Surrogate-model predictions

Crystal, Space group, System, Theory, Remark, Result
zinc-blende ZnS, -, Sn_Zn-V_Zn pair, ML-estimated HSE06, shallow levels aren't counted, energy of the +2/0 transition above the valence band top 0.28 eV
MgO, -, "interstitial Na carrying total charge +1, rock-salt", surrogate r2SCAN, -, long-range migration barrier 1.03 eV
α-quartz SiO2, -, K substituting for Si paired with the C_O substitutional defect at nearest-neighbour distance, estimated HSE06, -, binding energy (positive if they attract) (C_O(0) + K_Si(-3) → C_O–K_Si(-3)) 0.6 eV
diamond-cubic germanium, No. 227, complex of substitutional nickel and a vanadium interstitial, ML-HSE06 hybrid DFT, -, "E_b (p-type limit, E_F = E_v, positive = bound) 0.86 eV"